Machine-learning estimates, not calculations

With ML-predicted r2SCAN+rVV10, we obtain for P4/mmm BaNb4O6(001) on Fm-3m SnTe(100) (remark: this method failed a lab check: work of separation) a work of separation of 0.8 J/m².
With ML-predicted r2SCAN+rVV10, we obtain for the Pnma Co2Si(101)/R-3m GeSb2Te4(0001) interface (remark: this method failed a lab check: work of separation) a work of separation of 1.7 J/m².
Calculations on the Fm-3m Ar(111)/P63mc InN(11-20) interface with ML-predicted r2SCAN+rVV10 yield a work of separation of 0.2 J/m².
Calculations on the Fm-3m Ag(111)/Pnma YF3(010) interface with ML-predicted r2SCAN+rVV10 (remark: this method failed a lab check: work of separation) yield a work of separation of 0.4 J/m².
Calculations on the R-3m MgAl2Se4(0001)/P21/c GeS2(001) interface with ML-predicted r2SCAN+rVV10 yield a work of separation of 0.2 J/m².
Calculations on the R32 Ni3Se2(01-12)/P63/mmc V2AlC(10-10) interface with ML-predicted r2SCAN+rVV10 yield a work of separation of 1.5 J/m².
With ML-predicted r2SCAN+rVV10, we obtain for rutile-structured GeO2(100) covered by Sr(111) (remark: this method failed a lab check: a work of adhesion's change between two substrates) a work of separation of 2.4 J/m².
With ML-predicted r2SCAN+rVV10, we obtain for the Pmmn RuB2(001)/Imm2 Cu2SnTe3(010) interface a work of separation of 1.9 J/m².
Calculations on I4/m Nb5Se4(110) on Pm-3m ScRh3(100) with ML-predicted r2SCAN+rVV10 yield a work of separation of 2.7 J/m².
With ML-predicted r2SCAN+rVV10, we obtain for the P63/mmc Sr(10-10)/Fm-3m LiI(110) interface (remark: this method failed a lab check: work of separation) a work of separation of 0.4 J/m².
Calculations on Fm-3m SnF3(100) on I4/mmm Ca4As2O(001) with ML-predicted r2SCAN+rVV10 yield a work of separation of 1.6 J/m².
Calculations on the P63/mmc PtSn(10-11)/C2/m BiSe2(10-1) interface with ML-predicted r2SCAN+rVV10 (remark: this method failed a lab check: work of separation) yield a work of separation of 1.4 J/m².
With ML-predicted r2SCAN+rVV10, we obtain for the Pm-3m NdZn(100)/P63mc MoN(10-10) interface a work of separation of 3.2 J/m².
With ML-predicted r2SCAN+rVV10, we obtain for Fm-3m CoSi2(110) on C2/m Zn2V2O7(021) (remark: this method failed a lab check: work of separation) a work of separation of 1.3 J/m².
Calculations on the Cmcm Hf3AlN(010)/Pnma SrCaGe(100) interface with ML-predicted r2SCAN+rVV10 (remark: this method failed a lab check: work of separation) yield a work of separation of 1.6 J/m².
Calculations on CoAl(110) on LaPO4(001) (monazite structure) with ML-predicted r2SCAN+rVV10 (remark: this method failed a lab check: a work of adhesion's change between two substrates) yield a work of separation of 0.9 J/m².
Calculations on Im-3m Li(100) on P4/mbm Nb3B2(111) with ML-predicted r2SCAN+rVV10 yield a work of separation of 2.3 J/m².
With ML-predicted r2SCAN+rVV10, we obtain for the P4/mmm FePt(001)/R32 Ni3Se2(10-11) interface a work of separation of 2.7 J/m².
Calculations on the P63/mmc PdTe(10-11)/Pnma PtSi(100) interface with ML-predicted r2SCAN+rVV10 yield a work of separation of 1.9 J/m².
With ML-predicted r2SCAN+rVV10, we obtain for the Cmc21 WP2(021)/Pna21 MgSiN2(100) interface (remark: this method failed a lab check: work of separation) a work of separation of 1.5 J/m².
With ML-predicted r2SCAN+rVV10, we obtain for the R-3m Bi2Te2Se(0001)/P63/mmc Zr2N2S(0001) interface a work of separation of 0.3 J/m².
Calculations on the P-31m Ta2N(0001)/P63/mmc Hf(0001) interface with ML-predicted r2SCAN+rVV10 yield a work of separation of 5.6 J/m².
Calculations on the C2/m NbTe2(20-1)/Im-3m Ta(110) interface with ML-predicted r2SCAN+rVV10 yield a work of separation of 2.1 J/m².
Calculations on Pnnm InS(100) on Fm-3m Li3Sb(110) with ML-predicted r2SCAN+rVV10 yield a work of separation of 0.8 J/m².
Calculations on the I41/amd YPO4(100)/I41/a SrAu2O4(112) interface with ML-predicted r2SCAN+rVV10 yield a work of separation of 0.6 J/m².
With ML-predicted r2SCAN+rVV10, we obtain for the C2/m Hf2Te(100)/Fm-3m Ir(100) interface a work of separation of 4.1 J/m².
With ML-predicted r2SCAN+rVV10, we obtain for the P-3m1 Ta2C(10-10)/Fm-3m NaI(100) interface (remark: this method failed a lab check: work of separation) a work of separation of 0.9 J/m².
Calculations on the I4/mmm In(001)/P21/m TiS3(10-1) interface with ML-predicted r2SCAN+rVV10 (remark: this method failed a lab check: work of separation) yield a work of separation of 0.5 J/m².
Calculations on the P-6m2 LiPd(10-10)/Pnma CaZrO3(010) interface with ML-predicted r2SCAN+rVV10 (remark: this method failed a lab check: work of separation) yield a work of separation of 1.7 J/m².
With ML-predicted r2SCAN+rVV10, we obtain for the Fddd Sc2S3(001)/I-42d CuAlS2(110) interface a work of separation of 1.3 J/m².
With ML-predicted r2SCAN+rVV10, we obtain for LiYF4(101) covered by Ag(001) (remark: this method failed a lab check: a work of adhesion's change between two substrates) a work of separation of 0.4 J/m².
Calculations on the Pm-3m FeRh(111)/P63/mmc Na3As(0001) interface with ML-predicted r2SCAN+rVV10 (remark: this method failed a lab check: work of separation) yield a work of separation of 1.5 J/m².